Values estimated by a neural network.

With ML-r2SCAN with hybrid band edges, we obtain for a film of a-Ba2Ga2O5 on 1L MoS2 (remark: a learned potential made the glass; this method failed a lab check) an electron injection barrier of 2.82 eV.

With ML-r2SCAN with hybrid band edges, we obtain for amorphous Si0.7Y0.3O1.85 on InSb (remark: a learned potential made the glass; this method failed a lab check) an electron injection barrier of 4.25 eV.

With ML-r2SCAN with hybrid band edges, after melting in r2SCAN, we obtain for amorphous Si0.8Sc0.2O1.63N0.18 on Si (remark: this method failed a lab check) an electron injection barrier of 2.47 eV.

With ML-r2SCAN with hybrid band edges, we obtain for a film of a-Sm0.6Al0.4O1.29N0.14 on 4H-SiC (remark: a learned potential made the glass; this method failed a lab check; 4f levels left out) an electron injection barrier of 0.42 eV.

Calculations on amorphous Tb0.8Si0.2O1.6 on monolayer WS2 with ML-r2SCAN with hybrid band edges (remark: a learned potential made the glass; this method failed a lab check; 4f levels left out) yield an electron injection barrier of 3.04 eV.

Calculations on a film of a-Ta0.9Ge0.1O2.45 on GaP with ML-r2SCAN with hybrid band edges (remark: a learned potential made the glass; this method failed a lab check) yield an electron injection barrier of 0.70 eV.

Calculations on amorphous Al0.5B0.5O0.33N0.78 on Si with ML-r2SCAN with hybrid band edges (remark: a learned potential made the glass; this method failed a lab check) yield an electron injection barrier of 1.77 eV.

With ML-r2SCAN with hybrid band edges, we obtain for amorphous Ba2In2O5 on InP (remark: a learned potential made the glass; this method failed a lab check) an electron injection barrier of 0.71 eV.

With ML-r2SCAN with hybrid band edges, we obtain for a film of a-Hf0.9Ti0.1O2 on GaN (remark: a learned potential made the glass; this method failed a lab check) an electron injection barrier of 1.55 eV.

With ML-r2SCAN with hybrid band edges, we obtain for a film of a-Zr0.8Dy0.2O1.9 on 1L MoS2 (remark: a learned potential made the glass; this method failed a lab check; 4f levels left out) an electron injection barrier of 2.29 eV.

Calculations on a film of a-Al0.7P0.3O1.8 on InAlAs2 with ML-r2SCAN with hybrid band edges (remark: a learned potential made the glass; this method failed a lab check) yield an electron injection barrier of 2.74 eV.

Calculations on amorphous Zr1O1.45N0.36 on Si3Ge with ML-r2SCAN with hybrid band edges (remark: a learned potential made the glass; this method failed a lab check) yield an electron injection barrier of 0.97 eV.

With ML-r2SCAN with hybrid band edges, we obtain for a film of a-Sn0.7Nb0.3O2.15 on 4H-SiC (remark: a learned potential made the glass; this method failed a lab check) an electron injection barrier of -1.08 eV.

With ML-r2SCAN with hybrid band edges, we obtain for a film of a-Sc0.9Sr0.1O1.45 on 1L WSe2 (remark: a learned potential made the glass; this method failed a lab check) an electron injection barrier of 2.38 eV.

Calculations on a film of a-Ca0.9Mg0.1O on 1L MoS2 with ML-r2SCAN with hybrid band edges (remark: a learned potential made the glass; this method failed a lab check) yield an electron injection barrier of 3.08 eV.

Calculations on a film of a-Hf0.6Al0.4O1.31N0.33 on GaAs with ML-r2SCAN with hybrid band edges (remark: a learned potential made the glass; this method failed a lab check) yield an electron injection barrier of 1.78 eV.

Calculations on a film of a-Ba2Lu2O5 on 4H-SiC with ML-r2SCAN with hybrid band edges (remark: a learned potential made the glass; this method failed a lab check) yield an electron injection barrier of -0.16 eV.

With ML-r2SCAN with hybrid band edges, we obtain for a film of a-Si0.6Al0.4N1.2 on 4H-SiC (remark: a learned potential made the glass; this method failed a lab check) an electron injection barrier of 1.01 eV.

Calculations on amorphous Zr0.8Hf0.2O1.45N0.36 on 3C-SiC with ML-r2SCAN with hybrid band edges (remark: a learned potential made the glass; this method failed a lab check) yield an electron injection barrier of 1.51 eV.

With ML-r2SCAN with hybrid band edges, we obtain for a film of a-La0.7Sc0.3O1.5 on 1L MoS2 (remark: a learned potential made the glass; this method failed a lab check) an electron injection barrier of 3.70 eV.

Calculations on a film of a-Y0.9Sc0.1O1.5 on GaN with ML-r2SCAN with hybrid band edges (remark: a learned potential made the glass; this method failed a lab check) yield an electron injection barrier of 1.38 eV.

Calculations on amorphous Al0.6Ge0.4O1.7 on InGaAs2 with ML-r2SCAN with hybrid band edges (remark: a learned potential made the glass; this method failed a lab check) yield an electron injection barrier of 2.27 eV.

Calculations on amorphous Al0.7Zr0.3O1.2N0.3 on InAs with ML-r2SCAN with hybrid band edges (remark: a learned potential made the glass; this method failed a lab check) yield an electron injection barrier of 3.02 eV.

With ML-r2SCAN with hybrid band edges, we obtain for a film of a-Si0.8Sc0.2O1.9 on InGaAs2 (remark: a learned potential made the glass; this method failed a lab check) an electron injection barrier of 4.41 eV.

With ML-r2SCAN with hybrid band edges, we obtain for a film of a-Nd0.8Hf0.2O1.6 on 4H-SiC (remark: a learned potential made the glass; this method failed a lab check; 4f levels left out) an electron injection barrier of 0.02 eV.

Calculations on a film of a-Y0.7Hf0.3Se1.2N0.3 on GaN with ML-r2SCAN with hybrid band edges (remark: a learned potential made the glass; this method failed a lab check) yield an electron injection barrier of 0.84 eV.

With ML-r2SCAN with hybrid band edges, we obtain for a film of a-AlScO3 on InGaAs2 (remark: a learned potential made the glass; this method failed a lab check) an electron injection barrier of 3.06 eV.

With ML-r2SCAN with hybrid band edges, we obtain for a film of a-Y0.7Zr0.3O1.41N0.16 on GaN (remark: a learned potential made the glass; this method failed a lab check) an electron injection barrier of 1.35 eV.

With ML-r2SCAN with hybrid band edges, we obtain for amorphous Sr0.8Si0.2O0.87N0.22 on 4H-SiC (remark: a learned potential made the glass; this method failed a lab check) an electron injection barrier of -0.24 eV.

With ML-r2SCAN with hybrid band edges, we obtain for a film of a-Sr0.9Hf0.1O1.1 on GaN (remark: a learned potential made the glass; this method failed a lab check) an electron injection barrier of 1.20 eV.

Calculations on a film of a-B0.7Ge0.3O1.65 on InAs with ML-r2SCAN with hybrid band edges (remark: a learned potential made the glass; this method failed a lab check) yield an electron injection barrier of 4.30 eV.

Calculations on a film of a-Lu0.6Dy0.4O1.29N0.14 on GaN with ML-r2SCAN with hybrid band edges (remark: a learned potential made the glass; this method failed a lab check; 4f levels left out) yield an electron injection barrier of 1.24 eV.